Estimates, from a fitted model

# ML-estimated characteristic Debye temperature [kelvin]; ML-estimated ΔH_f [eV/at.]; ML-estimated thermal conductivity [W/(m K)]; ML-estimated melting point [K]
TaLi2 | 256, 0.15, 29, 1037
Cd7Re3 | 235, 0.23, 15, 1227
InPdSr | 206, -0.67, 28, 1209
S0.05Ir0.95 | 386, 0.05, 75, 2504
Fe0.4Rh1.6 | 430, -0.05, 46, 1850
CsY(TeO3)2 (Pnma) | 232, -2.05, 1.2, 1214
Sr8Ga21Si25 | 366, -0.26, 7.1, 1036
I5B (P-62m) | 98.9, 0.01, 1.0, 369